Machine-learning estimates, not calculations

When La on Al's site next to N on Al's site in wurtzite AlN [P63mc] is calculated with surrogate HSE, the binding energy (positive if bound) for Fermi level at the valence band maximum is 0.44 eV. When a defect pair of P on the O site and Te on the O site in bixbyite In2O3 [Ia-3] is calculated with ML-HSE, the binding energy (positive if bound) for P(O)^{•••••} + Te(O)^{×} -> (P(O)–Te(O))^{•••••} is 0.49 eV. When a defect pair of S on the As site and Co in an interstitial position in CuAu-I ordered InGaAs2 (alloy in an ordered configuration) is calculated with ML-predicted HSE, the binding energy (positive if bound) for neutral pair from neutral constituents is -0.19 eV. When a defect pair of O on the C site and Cr in an interstitial position in 4H-SiC [P63mc] is calculated with ML-estimated HSE, the binding energy (positive if bound) for neutral pair from neutral constituents is 1.84 eV. When a defect pair of Li on a lattice site and Li in an interstitial position in diamond-cubic Ge is calculated with ML-HSE, the binding energy (positive if bound) for Li(Ge)′ + Li(i)^{•} -> (Li(Ge)–Li(i))^{×} is 0.83 eV. When Hf on Ga's site next to Na on Ga's site in wurtzite GaN [P63mc] is calculated with ML-predicted HSE, the binding energy (positive if bound) for Hf(Ga)^{•} + Na(Ga)^{×} -> (Hf(Ga)–Na(Ga))^{•} is 0.33 eV. We ran ML-HSE on a defect pair of Ti on the Zr site and Y on the Hf site in HfZrO4 [Pc] (alloy in an ordered configuration) and found that its binding energy (positive if bound) for Fermi level at the conduction band minimum is -0.26 eV. When interstitial C next to interstitial K in α-quartz SiO2 [P3221] is calculated with surrogate HSE, the binding energy (positive if bound) for C(i)^{•} + K(i)^{•} -> (C(i)–K(i))^{••} is -0.6 eV. We ran ML-HSE on a defect pair of S on the O site and Ni in an interstitial position in m-HfO2 and found that its binding energy (positive if bound) for S(O)^{••••} + Ni(i)^{••} -> (S(O)–Ni(i))^{••••••} is -1.19 eV. When a defect pair of Ag on the Al site and a native O interstitial in theta-Al2O3 is calculated with estimated HSE, the binding energy (positive if bound) for neutral pair from neutral constituents is 1.25 eV. When a defect pair of Sb on a lattice site and Mn in an interstitial position in diamond cubic Si is calculated with estimated HSE, the binding energy (positive if bound) for Sb(Si)^{•} + Mn(i)^{×} + e⁻ -> (Sb(Si)–Mn(i))^{×} is 0.2 eV. We ran surrogate HSE on a defect pair of Be on the La site and Li in an interstitial position in rhombohedral LaAlO3 [R-3c] and found that its binding energy (positive if bound) for Be(La)^{••} + Li(i)^{•} -> (Be(La)–Li(i))^{•••} is 0.65 eV. We ran estimated HSE on Sr on La's site next to interstitial Cu in hexagonal La2O3 [P-3m1] and found that its binding energy (positive if bound) for Sr(La)^{×} + Cu(i)^{••} -> (Sr(La)–Cu(i))^{••} is 0.55 eV. When a defect pair of Fe on the Mo site and Si on the Mo site in molybdenite (MoS2) [P63/mmc] is calculated with surrogate HSE, the binding energy (positive if bound) for Fe(Mo)^{×} + Si(Mo)′′ -> (Fe(Mo)–Si(Mo))′′ is -0.12 eV. When a defect pair of Hf on the Ga site and Te on the O site in beta-Ga2O3 is calculated with estimated HSE, the binding energy (positive if bound) for Fermi level in the middle of the gap is -0.25 eV. We ran ML-estimated HSE on interstitial Co next to interstitial N in zinc-blende GaAs [F-43m] and found that its binding energy (positive if bound) for Fermi level at the conduction band minimum is 0.96 eV. When a defect pair of Te on the O site and Be in an interstitial position in rutile SnO2 [P42/mnm] is calculated with surrogate HSE, the binding energy (positive if bound) for neutral pair from neutral constituents is 0.3 eV. When a defect pair of Hf on the Zr site and In on the Zr site in monoclinic ZrO2 is calculated with ML-estimated HSE, the binding energy (positive if bound) for neutral pair from neutral constituents is -0.02 eV. We ran ML-estimated HSE on a defect pair of Be on the Sn site and F on the O site in alpha-SnO and found that its binding energy (positive if bound) for Fermi level at the valence band maximum is 0.3 eV. We ran estimated HSE on Mg on Ti's site next to interstitial Cl in tetragonal SrTiO3 [I4/mcm] and found that its binding energy (positive if bound) for Mg(Ti)′′ + Cl(i)′ -> (Mg(Ti)–Cl(i))′′′ is 0.22 eV. When a defect pair of Ge on the Zr site and In on the Si site in zircon-type ZrSiO4 is calculated with surrogate HSE, the binding energy (positive if bound) for Ge(Zr)^{×} + In(Si)′ -> (Ge(Zr)–In(Si))′ is 0.47 eV. We ran surrogate HSE on Zn on Cu's site next to interstitial Cr in Cu2O [Pn-3m] and found that its binding energy (positive if bound) for neutral pair from neutral constituents is 0.72 eV. When a defect pair of Ga on the Si site and Ge on the Si site in Si2N2O [Cmc21] is calculated with surrogate HSE, the binding energy (positive if bound) for Fermi level in the middle of the gap is 0.03 eV. We ran surrogate HSE on a defect pair of Cu on the Zn site and Re on the Zn site in wurtzite ZnO and found that its binding energy (positive if bound) for Cu(Zn)^{×} + Re(Zn)^{••} -> (Cu(Zn)–Re(Zn))^{••} is 0.3 eV. When a defect pair of Si on the Te site and Mn in an interstitial position in sphalerite ZnTe is calculated with ML-HSE, the binding energy (positive if bound) for Si(Te)^{×} + Mn(i)^{••} -> (Si(Te)–Mn(i))^{••} is 0.84 eV. When a defect pair of Be in an interstitial position and Na in an interstitial position in zincblende GaP is calculated with surrogate HSE, the binding energy (positive if bound) for Fermi level at the conduction band minimum is 0.33 eV. We ran surrogate HSE on a defect pair of Sn on the B site and C in an interstitial position in c-BN and found that its binding energy (positive if bound) for Sn(B)^{•} + C(i)^{••} -> (Sn(B)–C(i))^{•••} is -1.18 eV. When a defect pair of Mg on the Hf site and a Si antisite on the Hf site in hafnon (HfSiO4) is calculated with ML-estimated HSE, the binding energy (positive if bound) for Mg(Hf)′′ + Si(Hf)^{×} -> (Mg(Hf)–Si(Hf))′′ is 0.35 eV. We ran ML-predicted HSE on a defect pair of Na on the Cd site and P on the Cd site in zincblende CdTe and found that its binding energy (positive if bound) for Fermi level at the conduction band minimum is 0.08 eV. We ran ML-estimated HSE on a defect pair of Na on the In site and Si on the In site in zincblende InP and found that its binding energy (positive if bound) for Na(In)′ + Si(In)^{•} -> (Na(In)–Si(In))^{×} is 0.58 eV. When a defect pair of Al on the Zn site and La on the Zn site in zincblende ZnS is calculated with ML-HSE, the binding energy (positive if bound) for Al(Zn)^{•} + La(Zn)^{•} -> (Al(Zn)–La(Zn))^{••} is -0.28 eV. We ran ML-predicted HSE on a defect pair of Nb on the Ga site and Zr on the Ga site in cubic GaSb and found that its binding energy (positive if bound) for neutral pair from neutral constituents is 0.09 eV.